Machine-learning estimates, not calculations

diamond cubic Si (Fd-3m), vacancy of Si next to interstitial N by surrogate HSE06 -> binding energy (positive if they attract) (Fermi level at the valence band's top) 2.38 eV
monoclinic HfO2, one Cd atom in place of a host Hf atom in the first coordination shell of Sc substituting for Hf by surrogate HSE06 (remark: shallow levels aren't counted) -> 0/-1 level relative to the VBM 0.86 eV
Hf0.5Zr0.5O2 in hafnia's polar orthorhombic form, with Hf and Zr in alternate (001) planes, Zn replacing a Zr atom beside Si substituting for Hf by surrogate HSE06 (remark: shallow levels aren't counted) -> (-2/-4) level measured from the valence band maximum 5.29 eV
SiC (P63mc), migration of interstitial Cr, 4H, charge +3 by ML-estimated r2SCAN -> migration barrier 3 eV
theta-Al2O3 (C2/m), Cl interstitial paired with a Ni_i interstitial by ML-HSE06 -> binding energy associated with Cl_i(0) + Ni_i(0) → Cl_i–Ni_i(0) 0.92 eV
wurtzite GaN, C substituting for Ga and an interstitial Li atom on neighbouring sites by ML-HSE06 -> binding energy at E_F = the valence band's top 0.16 eV
zinc-blende GaAs (F-43m), Ca on Ga's site next to Ca on Ga's site by estimated HSE06 -> binding energy (positive if they attract) (between neutral defects) -0.01 eV